# Approximate values from a learned model for real and hypothetical materials

When the (0001) surface of SbGeTe3 (R-3) is calculated with ML-r²SCAN+D4, the ionization potential is 4.97 eV.
When the (102) surface of Na3NbTe4 (I-42m) is calculated with ML-DFT (r2SCAN), the ionization potential is 4.95 eV.
We ran ML-r²SCAN+U on the STcO3 (11-20) surface (R3c) and found that its ionization potential is 5.98 eV.
We ran ML-r²SCAN+rVV10 on the NaBeInAs2 (001) surface (I-4m2) and found that its ionization potential is 2.79 eV.
When the (201) surface of KCO2N4 (P4/mcc) is calculated with ML-r²SCAN+rVV10, the ionization potential is 5.70 eV.
When the HgCdSe2 (102) surface (I-42d) is calculated with ML-r²SCAN+rVV10, the ionization potential is 5.74 eV.
We ran ML-DFT (r2SCAN) on the SrCa2N2 (20-1) surface (C2/m) and found that its ionization potential is 2.14 eV.
We ran ML-DFT (r2SCAN) on the (100) surface of Cs2(NH3)H2 (Cm) and found that its ionization potential is 3.94 eV.
We ran ML-DFT (r2SCAN) on the Sc6WO12 (0001) surface (R-3) and found that its ionization potential is 6.96 eV.
When the (010) surface of Pt4Br7F9 (P2) is calculated with ML-DFT (r2SCAN), the ionization potential is 7.71 eV.
When a (010)-oriented surface of copper(II) tantalate (CuTa2O6) (P2_1/c) is calculated with ML-DFT (r2SCAN), the ionization potential is 6.95 eV.
We ran ML-DFT (r2SCAN) on a (010)-oriented surface of zinc silicon arsenide (ZnSiAs2) (Pca2_1) and found that its ionization potential is 5.23 eV.
When the KBaZrTaO6 (331) surface (F-43m) is calculated with ML-DFT (r2SCAN), the ionization potential is 5.88 eV.
We ran ML-DFT (r2SCAN) on the (100) surface of Mg8Cd3ZnS12 (Pmm2) and found that its ionization potential is 6.53 eV.
When the (11-1) surface of BaPS3 (P21/c) is calculated with ML-DFT (r2SCAN), the ionization potential is 5.80 eV.
When the La4PuHf3I4N8 (010) surface (P-1) is calculated with ML-DFT (r2SCAN), the ionization potential is 4.75 eV.